Estimates for ideal, clean interfaces

ML-r²SCAN+rVV10 gives Pm-3m HfRu(110) on R-3m HgIn(01-12) a work of separation of 2.38 J/m^2.